{"compound": "Mg2Zn2Ga7", "space_group": "C2/m", "method": "ML-r2SCAN", "real part of the relative permittivity at 633 nm": -37.2}
{"compound": "monoclinic Eu2InGeAsAu2", "space_group": "Pm, #6", "method": "ML-r2SCAN", "real part of the relative permittivity at 633 nm": 7.6}
{"compound": "NiCoAlB2", "space_group": "Amm2", "method": "ML-r2SCAN", "real part of the relative permittivity at 633 nm": 3.5}
{"compound": "rhombohedral Rh3PtZn4", "space_group": "R-3m, #166", "method": "ML-r2SCAN", "real part of the relative permittivity at 633 nm": -1.2}